These calculated values have been blurred a little, so none is exact

Within approximate HSE06, the (F_O + V_Hf) complex in zircon-type hafnium orthosilicate is found to have a transition level (3−/−) above E_v of 1.9 eV. Within approximate r²SCAN, Ta interstitial migration in bixbyite scandia (space group Ia-3) (charge state +5) (remark: r2SCAN's barrier changed by -0.33 eV from the smaller supercell to the larger, so it may not be converged in the cell's size) is found to have a three-dimensional migration energy of 3.57 eV. The (Al_Si + Na_i) complex in α-quartz silicon dioxide was studied in approximate HSE06 (remark: the host may rearrange around Al_Si–Na_i(-2); some electrons of Al_Si–Na_i(-2) may be the host's own; the host may rearrange around Na_i(-1)), where its binding energy E_b (energy released on pairing) for (Al_Si-Na_i)′′ formed from Al_Si′ + Na_i′ equals -0.08 eV. Within approximate r²SCAN, Al-vacancy-assisted migration of Al-site Hf in aluminum nitride (AlN) (charge state -2) is found to have a three-dimensional migration energy of 3.29 eV. The (V_N + V_Si) complex in sinoite (disilicon dinitride oxide) was studied in approximate HSE06 (remark: v_N–v_Si can rearrange into a lower defect), where its donor level (0/+) above E_v equals 1.14 eV. Within approximate HSE06, the (Ga_Al + Mg_Al) complex in sapphire (aluminum oxide) is found to have a binding energy E_b (energy released on pairing) for Fermi energy at mid-gap of -0.04 eV. Within approximate HSE06, the (V_O + V_Zr) complex in zirconium orthosilicate (ZrSiO4) (space group I41/amd) (remark: the host may rearrange around v_O–v_Zr(+2); v_O–v_Zr(+2) may not be converged) is found to have a transition level (0/2+) below E_c of 5.11 eV. Within approximate r²SCAN, P interstitial migration in garnet Y3Al5O12 (space group Ia-3d) (charge state -1) (remark: In r2SCAN a form with the displaced host atom further from the guest, or the host further rearranged, lies up to 0.3 eV below the lowest compact form) is found to have a three-dimensional migration energy of 0.35 eV. Within approximate HSE06, the (V_S + H_i) complex in tungstenite (tungsten disulphide) (space group P63/mmc) is found to have an acceptor level (−/0) below E_c of 0.73 eV. The (Zr_Y + V_Y) complex in cubic yttria was studied in approximate HSE06, where its binding energy E_b (energy released on pairing) for neutral defects equals 3.47 eV. B migration by the interstitial mechanism in SnO2 (space group P42/mnm) (rutile, charge +3) was studied in approximate r²SCAN, where its migration energy along [0 0 1] equals 0.85 eV. Cr interstitial migration in zinc(II) oxide (ZnO) (charge state +3, unpaired electrons: 3) was studied in approximate HSE06, where its migration energy for two-dimensional diffusion in the (0 0 1) plane equals 0.98 eV. The (N_S + V_S) complex in 2H-molybdenum disulphide (space group P63/mmc) was studied in approximate HSE06, where its binding energy E_b (energy released on pairing) for (N_S-V_S)• formed from N_S× + V_S× + h⁺ equals 1.08 eV. Pt interstitial migration in cadmium telluride (CdTe) (charge state 0) was studied in approximate HSE06, where its three-dimensional migration energy equals 1.25 eV. Within approximate HSE06, the (Ta_Hf + V_O) complex in ordered Hf0.5Zr0.5O2 (space group Pc) (an ordered alloy) is found to have a binding energy E_b (energy released on pairing) for (Ta_Hf-V_O)× formed from Ta_Hf× + V_O× of 0.23 eV. Within approximate HSE06, the (Si_Hf + W_Hf) complex in m-hafnia is found to have an acceptor level (−/0) above E_v of 5.16 eV.